{"compound": "CoCuNiPd", "space_group": "P4/mmm", "method": "ML-r²SCAN", "resistivity × MFP, worst axis [×10⁻¹⁶ Ω m²]": 10}
{"compound": "Mo5Si2As", "space_group": "I4/mcm", "method": "ML-r²SCAN", "resistivity × MFP, worst axis [×10⁻¹⁶ Ω m²]": 13}
{"compound": "Zr3CAs", "space_group": "Cmcm", "method": "ML-r²SCAN", "resistivity × MFP, worst axis [×10⁻¹⁶ Ω m²]": 35}
{"compound": "SrMg2NbGa", "space_group": "I4mm", "method": "ML-r²SCAN", "resistivity × MFP, worst axis [×10⁻¹⁶ Ω m²]": 34}
{"compound": "Sr2PdPtCu6", "space_group": "R-3m", "method": "ML-r²SCAN", "resistivity × MFP, worst axis [×10⁻¹⁶ Ω m²]": 37}
{"compound": "SrMgAg4In2", "space_group": "R-3m", "method": "ML-r²SCAN", "resistivity × MFP, worst axis [×10⁻¹⁶ Ω m²]": 22}
{"compound": "O4Au2Pd", "space_group": "Cm", "method": "ML-r²SCAN", "resistivity × MFP, worst axis [×10⁻¹⁶ Ω m²]": 198}
{"compound": "Ca5Mg15Pt16Se4", "space_group": "P3m1", "method": "ML-r²SCAN", "resistivity × MFP, worst axis [×10⁻¹⁶ Ω m²]": 83}
{"compound": "MgTa4AlFe5Ir", "space_group": "P1", "method": "ML-r²SCAN", "resistivity × MFP, worst axis [×10⁻¹⁶ Ω m²]": 60}
{"compound": "Ti6Bi9Te5Se6", "space_group": "P-6", "method": "ML-r²SCAN", "resistivity × MFP, worst axis [×10⁻¹⁶ Ω m²]": 225}
{"compound": "Hf3Ga3Sc", "space_group": "P6_3/m", "method": "ML-r²SCAN", "resistivity × MFP, worst axis [×10⁻¹⁶ Ω m²]": 32}
{"compound": "Mg7Rh2Ga2", "space_group": "C2/m", "method": "ML-r²SCAN", "resistivity × MFP, worst axis [×10⁻¹⁶ Ω m²]": 22}